In0.3125Ga0.6875Sb/In0.8125Al0.1875As0.75Sb0.25 on GaSb(001)
functional: ML-HSE06 + spin-orbit coupling
estimated band gap E_g of In₀.₃₁₂₅Ga₀.₆₈₇₅Sb: 0.367 eV

In₀.₆₈₇₅Ga₀.₃₁₂₅As/In₀.₁₈₇₅Al₀.₈₁₂₅Sb heterojunction, strained to Al₀.₅₆₂₅Ga₀.₄₃₇₅Sb (001)
functional: ML-HSE06 + spin-orbit coupling
estimated band gap E_g of In₀.₆₈₇₅Ga₀.₃₁₂₅As: 0.191 eV